Approximate values from a learned model:

ML-DFT-r2SCAN gives the (001) surface of YTaIr2Sb2 [Pmm2] a γ$_{surf}$ of 1.64 J/m².
ML-r2SCAN+rVV10 predicts that the Sr(111)/LiAlO$_{2}$(100) interface (remark: this method failed a lab check) has a work of separation (WoS) of 0.47 J/m².
ML-r2SCAN+rVV10 with HSE06 band edges gives the Rh(111)/Ta$_{2}$O$_{5}$(100) interface an E$_{c}$ − E$_{F}$ at the interface of 1.21 eV.
ML-r2SCAN+rVV10 with HSE06 band edges gives the Nb(110)/SnO$_{2}$(110) interface an E$_{c}$ − E$_{F}$ at the interface of -0.49 eV.
ML-DFT-r2SCAN predicts that Bi$_{2}$CoSnO$_{6}$ [#166] has a hole effective mass m$_{h}$* of 6.1 m_e.
ML-r2SCAN+rVV10 predicts that amorphous Ta92Ti6Ga2 oxide (remark: a learned potential made the glass) has a formation energy per atom of -3.03 eV per atom.
ML-r2SCAN+rVV10 gives PtInSr(110) surface [#216] a workfunction of 3.07 eV.
ML-r2SCAN+rVV10 gives columbite-type cadmium metaniobate(010) surface a valence band maximum below the vacuum level of 7.83 eV.